Machine-learning estimates, not calculations

* film of Fm-3m Co2FeAl(110) on I4/mmm VNi3(101): estimated r2SCAN+rVV10 work of separation 4.9 J/m²
* film of I4/mmm NbGa3(112) on P2/c InTaO4(110): estimated r2SCAN+rVV10 (remark: this method failed a lab check: work of separation) work of separation 1.3 J/m²
* P4/nmm AgLaOS(001) on P63/mmc MnTe(10-10): estimated r2SCAN+rVV10 work of separation 0.7 J/m²
* film of P42/mnm CrO2(100) on Imma BaPbO3(121): estimated r2SCAN+rVV10 (remark: this method failed a lab check: work of separation) work of separation 2.4 J/m²
* C2/m NbSb2(20-1) on Fm-3m Pt(111): estimated r2SCAN+rVV10 work of separation 2.9 J/m²
* Pm-3m LaZn(100) on Fm-3m AgCl(100): estimated r2SCAN+rVV10 (remark: this method failed a lab check: work of separation) work of separation 2 J/m²
* R-3m NaRhO2(10-14) on Fm-3m LiF(100): estimated r2SCAN+rVV10 work of separation 0.6 J/m²
* film of Pnma IrSi(011) on Pmn21 Ag3PSe4(010): estimated r2SCAN+rVV10 (remark: this method failed a lab check: work of separation) work of separation 1.1 J/m²
* film of Fm-3m NbN(100) on P6/mmm TiB2(10-12): estimated r2SCAN+rVV10 work of separation 4 J/m²
* film of Fm-3m Cu(100) on Fm-3m ScB12(111): estimated r2SCAN+rVV10 work of separation 4.2 J/m²
* film of I-42m Ag2BaGeS4(100) on Pmn21 Cu2MgSiSe4(010): estimated r2SCAN+rVV10 work of separation 0.4 J/m²
* Imm2 Cu2GeTe3(010) on Pm-3m CsPbCl3(100): estimated r2SCAN+rVV10 (remark: this method failed a lab check: work of separation) work of separation 0.4 J/m²
* film of Fm-3m ErAs(100) on P21/c LaTaO4(001): estimated r2SCAN+rVV10 (remark: this method failed a lab check: work of separation) work of separation 0.8 J/m²
* film of Pm-3m YMg(100) on P63/mmc Ti2AlN(0001): estimated r2SCAN+rVV10 work of separation 3 J/m²
* film of Pm-3m TbMg(110) on I4/mcm Ba3SiO5(112): estimated r2SCAN+rVV10 (remark: this method failed a lab check: work of separation) work of separation 0.8 J/m²
* film of Pm-3m ThRh3(110) on R-3c RhF3(10-14): estimated r2SCAN+rVV10 (remark: this method failed a lab check: work of separation) work of separation 3.5 J/m²